A fitted model's guesses:

1. K4UTi6S3O26 [P21/m]: ML-r2SCAN low-frequency dielectric constant 14.4
2. VNi4Ge3W3O21 [P-1, triclinic]: ML-r²SCAN+U low-frequency dielectric constant 19.1
3. Lu2SiO5 (lutetium oxyorthosilicate) [Pnma, orthorhombic]: ML-r2SCAN low-frequency dielectric constant 11.0
4. Pr2PdSnO7 [Imma]: ML-r2SCAN low-frequency dielectric constant 17.5
5. Lu2AgO3(OH) [P21/m]: ML-r²SCAN+rVV10 low-frequency dielectric constant 11.8
6. AgZn2InS4 [I-42m, tetragonal]: ML-r2SCAN low-frequency dielectric constant 9.0
7. Na3SnTe3 [C2/c, monoclinic]: ML-r²SCANh low-frequency dielectric constant 11.9
8. Bi2Te3 (bismuth telluride) [C2/m, monoclinic]: ML-r²SCAN and r²SCAN+rVV10 low-frequency dielectric constant 63.0
9. normal spinel manganese gallate: ML-r²SCAN+U, with HSE06's ε∞ low-frequency dielectric constant 10.6
10. Zn2N5 [Pna2_1, orthorhombic]: ML-r2SCAN low-frequency dielectric constant 7.7
11. K7ScP6S20 [P-1, triclinic]: ML-r2SCAN low-frequency dielectric constant 7.4
12. Na3Ce2InS6 [C2/m, monoclinic]: ML-r²SCAN and HSE06 low-frequency dielectric constant 14.5
13. BiGaCr2Se6 [P21/m]: ML-r²SCAN and PBEsol+U low-frequency dielectric constant 19.2
14. CeHf3O8 [P1, triclinic]: ML-r2SCAN low-frequency dielectric constant 26.0
15. Hf2Ni2InBi [I-42d]: ML-r2SCAN low-frequency dielectric constant 25.9
16. Ho2TiAlBi2Te12 [P-1, triclinic]: ML-r²SCAN, with HSE06's ε∞ low-frequency dielectric constant 26.0
17. Ba3Sr3W2O12 [Fdd2, orthorhombic]: ML-r2SCAN low-frequency dielectric constant 22.3
18. Ac2MgTiO6 [P2_1/c, monoclinic]: ML-r2SCAN low-frequency dielectric constant 32.4
19. BaNdAgSe3 [Cmcm]: ML-r²SCANh low-frequency dielectric constant 15.2
20. Ba2Ti4O9F2 [C2/m]: ML-r2SCAN low-frequency dielectric constant 36.2
21. Rb2ZnSnO4 [I-4, tetragonal]: ML-r2SCAN low-frequency dielectric constant 8.9
22. Hg7CdGa16O32 [P-43m, cubic]: ML-r²SCAN and r²SCAN+rVV10 low-frequency dielectric constant 15.6
23. K2Nd6Cd3Co6Pb3O26 [R-3, rhombohedral]: ML-r²SCAN+U and HSE06 low-frequency dielectric constant 23.3
24. BaNdCuTe3 [Cmcm, orthorhombic]: ML-HSEsol low-frequency dielectric constant 15.3
25. Ac2InSb3S9 [P2_1/m, monoclinic]: ML-r²SCAN and r²SCAN+rVV10 low-frequency dielectric constant 28.2
26. Ba2Ca3Zn7Sb8 [P4_2/n, tetragonal]: ML-r2SCAN low-frequency dielectric constant 25.4
27. Sr2Sc2Sn2O9 [Pbcn, orthorhombic]: ML-r2SCAN low-frequency dielectric constant 14.0
28. TmHf3O3N3 [I213]: ML-r2SCAN low-frequency dielectric constant 20.9
29. Co2ZnSe2S2 [Ama2]: ML-r²SCAN and r²SCAN+rVV10 low-frequency dielectric constant 13.5
30. CrWO5 [Cc]: ML-r2SCAN low-frequency dielectric constant 22.1
31. Dy2Ge2O7 (dysprosium pyrogermanate) [Cmmm, orthorhombic]: ML-r²SCANh low-frequency dielectric constant 15.6
32. C3Cl10Mn2N2I2 [Cmc2_1, orthorhombic]: ML-r²SCAN+rVV10 and HSE06 low-frequency dielectric constant 4.54